All values below are estimates from a machine-learned model of what the named method would give, not calculations or measurements. Some random noise has been added.

Next is a complex of the As_S substitutional defect and the Fe_i defect at nearest-neighbour separation in bulk 2H-WS2 (remark: all defects neutral), where surrogate HSE06 puts the pairwise binding energy at 1.1 eV.
The surrogate HSE06 data give the binding energy (cost of moving the two defects far apart, all species neutral) for an interstitial Cl atom in the first coordination shell of N substituting for P in GaP (F-43m) as 0.65 eV.
The entry for a single Mo interstitial paired with one Cr atom in an interstitial position at nearest-neighbour distance in anatase TiO2 records the surrogate HSE06 neutral-pair binding energy (positive when the pair is more stable than its separate neutral parts) as 0.88 eV.
For Ge containing a substitutional C atom and Si on a host lattice site as nearest neighbours, surrogate HSE06 gives the neutral binding energy (referenced to the two isolated neutral defects, positive if pairing is favoured) as 0.2 eV.
Property: segregation energy; system: Fe at an interstitial site at the interface of Pd on Si(110) (remark: an idealized interface); surrogate r2SCAN value: -2.3 eV.
